Machine-learning estimates, not calculations

Q: What does estimated HSE06 give for the Sn(C)-C(Si) complex in 4H-SiC (remark: shallow levels aren't counted)?
A: The (+1/0) defect level above the top of the valence band is 0.95 eV.

Q: What does ML-predicted HSE06 give for the Te(O)-As(O) complex in cubic Sc2O3 (remark: shallow levels aren't counted)?
A: The (+1/−1) defect level above the top of the valence band is 3.09 eV.

Q: What does estimated HSE06 give for the Hf(Si)-As(Si) complex in alpha-quartz SiO2 (P3221) (remark: shallow levels aren't counted)?
A: The (+1/−1) defect level above the top of the valence band is 4.12 eV.

Task: estimate the surrogate HSE06 result for the V(Ga)-V(Ga) complex in monoclinic Ga2O3 (remark: shallow levels aren't counted).
Answer: (−2/−3) defect level above the top of the valence band 2.48 eV

Task: estimate the surrogate HSE06 result for the Sn(Ge)-Na(Ge) complex in hexagonal GeO2 (remark: shallow levels aren't counted).
Answer: (0/−1) defect level above the top of the valence band 1.72 eV

Q: What does estimated HSE06 give for Re on Si's site next to a vacancy of Si in beta-Si3N4 (P63/m) (remark: shallow levels aren't counted)?
A: The (+1/0) defect level above the top of the valence band is 0.59 eV.

Q: What does ML-predicted HSE06 give for the Mn(Hf)-As(O) complex in baddeleyite-type HfO2 (remark: shallow levels aren't counted)?
A: The (0/−2) defect level above the top of the valence band is 2.99 eV.

Q: What does ML-predicted HSE06 give for the Si(i)-Cr(i) complex in c-Si (remark: shallow levels aren't counted)?
A: The (+2/+1) defect level above the top of the valence band is 0.07 eV.

Task: estimate the ML-HSE06 result for the N(i)-Na(Zn) complex in wurtzite ZnO (P63mc) (remark: shallow levels aren't counted).
Answer: (0/−1) defect level above the top of the valence band 1.74 eV

Task: estimate the surrogate HSE06 result for the Mn(Al)-In(Al) complex in wurtzite AlN (remark: shallow levels aren't counted).
Answer: (+2/+1) defect level above the top of the valence band 0.66 eV

Q: What does estimated HSE06 give for the Mn(i)-C(O) complex in baddeleyite (ZrO2) (remark: shallow levels aren't counted)?
A: The (+8/+7) defect level above the top of the valence band is 1.49 eV.

Task: estimate the ML-HSE06 result for the Na(i)-N(O) complex in sapphire (Al2O3) (remark: shallow levels aren't counted).
Answer: (0/−2) defect level above the top of the valence band 8.02 eV

Task: estimate the surrogate HSE06 result for the Mg(Hf)-Br(O) complex in monoclinic ordered Hf0.5Zr0.5O2 (Pc) (an ordered alloy) (remark: shallow levels aren't counted).
Answer: (+1/−1) defect level above the top of the valence band 1.38 eV

Task: estimate the ML-predicted HSE06 result for the Ga(i)-Zr(Ga) complex in hexagonal GaN (remark: shallow levels aren't counted).
Answer: (+2/+1) defect level above the top of the valence band 2.79 eV

Q: What does ML-estimated HSE06 give for interstitial Be next to interstitial Mn in α-SnO (P4/nmm) (remark: shallow levels aren't counted)?
A: The (+2/+1) defect level above the top of the valence band is 0.53 eV.

Task: estimate the estimated HSE06 result for Cl on O's site next to Ti on Si's site in ZrSiO4 (I41/amd) (remark: shallow levels aren't counted).
Answer: (+3/+1) defect level above the top of the valence band 0.25 eV

Q: What does ML-HSE06 give for Sc on La's site next to Sn on La's site in hexagonal La2O3 (P-3m1) (remark: shallow levels aren't counted)?
A: The (+2/+1) defect level above the top of the valence band is 0.55 eV.